Surrogate-model predictions for materials that may not exist (not simulated directly)

We ran ML-r²SCAN+rVV10 with HSE06 band edges on ZnV2O6(001) (C2/m) on AlGaAs2(112) (P-4m2) [zincblende (110)] and found that its VBM of the film relative to the substrate is -2.64 eV. When Pm-3m SrTiO3(100) on Fd-3m Ge(110) is calculated with ML-r²SCAN+rVV10 with HSE06 band edges, the VBM of the film relative to the substrate is -2.94 eV. We ran ML-r²SCAN+rVV10 with HSE06 band edges on Fm-3m SrO(100) on Pnma SrZnO2(001), fit 3 and found that its VBM of the film relative to the substrate is 0.09 eV. When Pbca PdS2(001) on Fd-3m Si(111) is calculated with ML-r²SCAN+rVV10 with HSE06 band edges, the VBM of the film relative to the substrate is 0.30 eV. When Ta3N5(110) (Cmcm) on CdS(10-10) (P6_3mc) is calculated with ML-r²SCAN+rVV10 with HSE06 band edges, the VBM of the film relative to the substrate is 0.05 eV. We ran ML-r²SCAN+rVV10 with HSE06 band edges on Fm-3m Li2S(111) on P-4m2 AlInAs2(100) [zincblende (110)], fit 2 and found that its VBM of the film relative to the substrate is -1.33 eV. When CsPbCl3(100) (Pm-3m) on Al2O3(01-12) (R-3c) is calculated with ML-r²SCAN+rVV10 with HSE06 band edges, the VBM of the film relative to the substrate is 2.70 eV. We ran ML-r²SCAN+rVV10 with HSE06 band edges on In4Sn3O12(01-1) (P-1) on ZnTe(110) (F-43m) and found that its VBM of the film relative to the substrate is -2.71 eV.